{"compound": "SrP4O11", "space_group": "P21/c", "method": "ML-r²SCAN", "∂E_g/∂p [meV/GPa]": 60}
{"compound": "CsGaH4", "space_group": "Pnma", "method": "ML-r²SCAN", "∂E_g/∂p [meV/GPa]": -38}
{"compound": "LaLu3S6", "space_group": "P21/m", "method": "ML-r²SCAN", "∂E_g/∂p [meV/GPa]": -39}
{"compound": "Co2AsP3", "space_group": "P21", "method": "ML-r2SCAN+rVV10", "∂E_g/∂p [meV/GPa]": 0}
{"compound": "CaZn(SeO4)2", "space_group": "I-4m2", "method": "ML-r2SCAN+U", "∂E_g/∂p [meV/GPa]": 26}
{"compound": "Fr6BaCuRu4F25", "space_group": "Cmcm", "method": "ML-r²SCAN", "∂E_g/∂p [meV/GPa]": -8}
{"compound": "Cs9Y3Tl2SnTe12", "space_group": "C2/m", "method": "ML-r²SCAN", "∂E_g/∂p [meV/GPa]": -97}
{"compound": "Sr3YAs3", "space_group": "P213", "method": "ML-r²SCAN", "∂E_g/∂p [meV/GPa]": -33}
{"compound": "Ca2MnMoO6", "space_group": "P213", "method": "ML-r2SCAN+U", "∂E_g/∂p [meV/GPa]": -45}
{"compound": "MgAu2F8", "space_group": "C2/m", "method": "ML-r2SCAN+rVV10", "∂E_g/∂p [meV/GPa]": -25}
{"compound": "ScB3N4", "space_group": "Cm", "method": "ML-r²SCAN", "∂E_g/∂p [meV/GPa]": -1}
{"compound": "AgGaO(WO4)", "space_group": "C2/c", "method": "ML-r²SCAN", "∂E_g/∂p [meV/GPa]": -37}
{"compound": "C6H8ZnN10S2", "space_group": "P21/c", "method": "ML-r2SCAN+rVV10", "∂E_g/∂p [meV/GPa]": -37}
{"compound": "C17H18O5", "space_group": "C2", "method": "ML-r²SCAN", "∂E_g/∂p [meV/GPa]": -95}
{"compound": "KTlGa3Sb3F20", "space_group": "P-1", "method": "ML-r²SCAN", "∂E_g/∂p [meV/GPa]": -16}
{"compound": "C20H28LiI10O8", "space_group": "P-1", "method": "ML-r2SCAN+rVV10", "∂E_g/∂p [meV/GPa]": -35}